Q: What does ML-r²SCAN give for triclinic Al₄As₅GaSi (space group P-1)?
A: The me* is 0.40 m₀.

Q: What does ML-r²SCAN give for tetragonal Ba₂F₈HoK (space group I-4m2)?
A: The me* is 0.57 m₀.

Q: What does ML-r2SCAN+U+rVV10 give for trigonal Cl₆InRbV (space group P-31c)?
A: The me* is 1.12 m₀.

Task: estimate the ML-r2SCAN+rVV10 result for hexaiodobenzene (C₆I₆).
Answer: me* 1.07 m₀